Properties predicted by machine learning for known or invented materials (not simulated directly):

crystal & functional & remark & interfacial work of separation [J m-2] \\
\hline
Hf$_5$P$_2$Te$_4$ in bilayer form & ML-r2SCAN+rVV10 & this method failed a lab check & 0.379 \\
CuInP$_2$Se$_6$ in bilayer form & ML-r2SCAN+rVV10 & this method failed a lab check & 0.277 \\
RuOI$_2$ in bilayer form & ML-r2SCAN+rVV10 & this method failed a lab check & 0.290 \\
InOCl in bilayer form & ML-r2SCAN+rVV10 & this method failed a lab check & 0.211 \\
EuBr$_2$ in bilayer form & ML-r2SCAN+rVV10 & this method failed a lab check & 0.264 \\
TaOsS$_4$ in bilayer form & ML-r2SCAN+rVV10 & this method failed a lab check & 0.362 \\
TaCrSe$_3$ in bilayer form & ML-r2SCAN+rVV10 & this method failed a lab check & 0.340 \\
Ge$_2$CoAs$_4$ in bilayer form & ML-r2SCAN+rVV10 & this method failed a lab check & 0.423 \\
Ta$_2$MoS$_6$ in bilayer form & ML-r2SCAN+rVV10 & this method failed a lab check & 0.368 \\
Pb$_2$LaTe$_2$ in bilayer form & ML-r2SCAN+rVV10 & this method failed a lab check & 0.326 \\
HfTiTe$_4$ in bilayer form & ML-r2SCAN+rVV10 & this method failed a lab check & 0.338 \\
Pd$_2$TlS$_3$ in bilayer form & ML-r2SCAN+rVV10 & this method failed a lab check & 0.501 \\